Properties predicted by machine learning.

Q: What does ML-DFT (r2SCAN) give for hexagonal Tl5Pd3Na (space group P6/mmm, hexagonal)?
A: The bare plasma frequency ωpl is 4.31 eV.